Machine-learning estimates, not calculations

Crystal, Space group, System, Theory, Migration barrier [eV]
ZnTe, F-43m, "Ta migration by the interstitial mechanism, zinc-blende, charge +1", estimated DFT (r2SCAN), 1.26